ML-r2SCAN+rVV10 with HSE06 band edges predicts that W-site vanadium in hexagonal WSe2 (P63/mmc, No. 194) (under the most favorable growth conditions for the defect) (remark: further charges may be stable) has a midgap formation energy of -0.2 eV.

ML-r2SCAN with HSE06 band edges predicts that Te-site Br in orthorhombic RhSnTe (Pbca, No. 61) (under the most favorable growth conditions for the defect) (remark: further charges may be stable) has a midgap formation energy of 0.9 eV.

an ML model of the study of a defect (r2SCAN, against HSE06's band edges) predicts that Cl at an interstitial site in tetragonal Si2BAs (I-42d, No. 122) (remark: further charges may be stable) has a defect formation energy at mid-gap under the most favorable growth conditions of 5.0 eV.

an ML model of the study of a defect (r2SCAN+rVV10, against HSE06's band edges, with one trapped carrier's self-interaction removed) predicts that Fe on Zn's site in Mg4ZnSe5 (R3m) (remark: further charges may be stable) has a defect formation energy at mid-gap under the most favorable growth conditions of 0.3 eV.

ML-r2SCAN with HSE06 band edges predicts that Se-site N in monoclinic Li3HfCu6P5Se19 (P21/c, No. 14) (under the most favorable growth conditions for the defect) (remark: further charges may be stable) has a midgap formation energy of 1.6 eV.

ML-r2SCAN with HSE06 band edges predicts that Y-site Tb in cubic Y2O3 (Ia-3, No. 206) (under the most favorable growth conditions for the defect) (remark: further charges may be stable) has a midgap formation energy of 0.1 eV.

ML-r2SCAN with HSE06 band edges gives a Pb vacancy in tetragonal PbLa2Te4 (I-42d, No. 122) (under the most favorable growth conditions for the defect) (remark: further charges may be stable) a midgap formation energy of 0.1 eV.

ML-r2SCAN with HSE06 band edges predicts that interstitial La in La2PaSn2Cl2O8 (Fd-3m) (in the growth that favours it most) (remark: further charges may be stable) has a midgap formation energy of 4.4 eV.

an ML model of the study of a defect (r2SCAN, against HSE06's band edges) gives F at an interstitial site in trigonal ordered Ge0.125Si0.875O2 (P3121, No. 152) (remark: further charges may be stable) a defect formation energy at mid-gap under the most favorable growth conditions of 1.3 eV.

ML-r2SCAN with HSE06 band edges gives O-site N in trigonal La2O2Se (P-3m1, No. 164) (under the most favorable growth conditions for the defect) (remark: further charges may be stable) a midgap formation energy of 0.3 eV.

ML-r2SCAN with HSE06 band edges gives S-site Cl in orthorhombic BaRh2Ge4S6 (Pbca, No. 61) (under the most favorable growth conditions for the defect) (remark: further charges may be stable) a midgap formation energy of 0.8 eV.

ML-r2SCAN with HSE06 band edges predicts that a P vacancy in hexagonal Cs9LaSc2P6O24 (P-6, No. 174) (under the most favorable growth conditions for the defect) (remark: further charges may be stable) has a midgap formation energy of 4.3 eV.

ML-r2SCAN with HSE06 band edges gives Mg on Sb's site in ZnSb2O4 (P42/mbc) (in the growth that favours it most) (remark: further charges may be stable) a midgap formation energy of 1.8 eV.

ML-r2SCAN+rVV10 with HSE06 band edges predicts that Fe-site Mn in triclinic FeSi6P4 (P1, No. 1) (under the most favorable growth conditions for the defect) (remark: further charges may be stable) has a midgap formation energy of 0.1 eV.

an ML model of the study of a defect (r2SCAN+rVV10, against HSE06's band edges) gives As-site Li in rhombohedral GeAs2Se4 (R-3m, No. 166) (remark: further charges may be stable) a defect formation energy at mid-gap under the most favorable growth conditions of -0.6 eV.

ML-r2SCAN with HSE06 band edges predicts that H-site Ca in orthorhombic C6H10O (P212121, No. 19) (under the most favorable growth conditions for the defect) (remark: further charges may be stable) has a midgap formation energy of 3.3 eV.

an ML model of the study of a defect (r2SCAN, against HSE06's band edges) gives Si-site B in monoclinic SiO2 (Cm, No. 8) (remark: further charges may be stable) a defect formation energy at mid-gap under the most favorable growth conditions of 0.9 eV.

ML-r2SCAN+rVV10 with HSE06 band edges predicts that Hg-site Li in monoclinic HgCd2Se3 (Cc, No. 9) (under the most favorable growth conditions for the defect) (remark: further charges may be stable) has a midgap formation energy of 0.4 eV.

ML-r2SCAN with HSE06 band edges predicts that interstitial H in KMgF3 (Pm-3m) (in the growth that favours it most) (remark: further charges may be stable) has a midgap formation energy of 2.3 eV.

ML-r2SCAN+rVV10 with HSE06 band edges gives Ir on Zn's site in CdZnSe2 (Pmn21) (in the growth that favours it most) (remark: further charges may be stable) a midgap formation energy of 2.0 eV.

an ML model of the study of a defect (r2SCAN, against HSE06's band edges) predicts that H at an interstitial site in tetragonal Sr2LaZr3AsO8 (P4/nmm, No. 129) (remark: further charges may be stable) has a defect formation energy at mid-gap under the most favorable growth conditions of 1.1 eV.

ML-r2SCAN with HSE06 band edges gives antisite Pb on the Ca sublattice in tetragonal Ca7PbMo8O32 (I-4, No. 82) (under the most favorable growth conditions for the defect) (remark: further charges may be stable) a midgap formation energy of 0.0 eV.

an ML model of the study of a defect (r2SCAN, against HSE06's band edges) gives interstitial H in ZrTa2O7 (C2/c) (remark: further charges may be stable) a defect formation energy at mid-gap under the most favorable growth conditions of -0.2 eV.

ML-r2SCAN+rVV10 with HSE06 band edges gives Sb vacancy in LaAl4Sb5 (Imm2) (in the growth that favours it most) (remark: further charges may be stable) a midgap formation energy of 2.1 eV.

ML-r2SCAN+rVV10 with HSE06 band edges gives Cd-site Li in orthorhombic RbCdCl3 (Pnma, No. 62) (under the most favorable growth conditions for the defect) (remark: further charges may be stable) a midgap formation energy of 0.3 eV.

ML-r2SCAN with HSE06 band edges gives an O vacancy in tetragonal Bi2O2Se (I4/mmm, No. 139) (under the most favorable growth conditions for the defect) (remark: further charges may be stable) a midgap formation energy of 0.0 eV.

ML-r2SCAN with HSE06 band edges predicts that O-site C in monoclinic AgSO3F (P21, No. 4) (under the most favorable growth conditions for the defect) (remark: further charges may be stable) has a midgap formation energy of 5.5 eV.

an ML model of the study of a defect (r2SCAN, against HSE06's band edges) predicts that Zn at an interstitial site in monoclinic CrVS4 (C2, No. 5) (remark: further charges may be stable) has a defect formation energy at mid-gap under the most favorable growth conditions of 1.0 eV.

ML-r2SCAN with HSE06 band edges predicts that O-site N in cubic La2O3 (Ia-3, No. 206) (under the most favorable growth conditions for the defect) (remark: further charges may be stable) has a midgap formation energy of 1.4 eV.

ML-r2SCAN+rVV10 with HSE06 band edges gives As-site C in monoclinic ordered Ca3BiAs0.5P0.5 (P21/c, No. 14) (under the most favorable growth conditions for the defect) (remark: further charges may be stable) a midgap formation energy of 2.5 eV.

ML-r2SCAN+rVV10 with HSE06 band edges gives Sb-site Se in orthorhombic InSbS3 (Pnma, No. 62) (under the most favorable growth conditions for the defect) (remark: further charges may be stable) a midgap formation energy of 0.9 eV.

ML-r2SCAN with HSE06 band edges predicts that a Sn interstitial in orthorhombic SnO2 (Pbcn, No. 60) (under the most favorable growth conditions for the defect) (remark: further charges may be stable) has a midgap formation energy of -0.3 eV.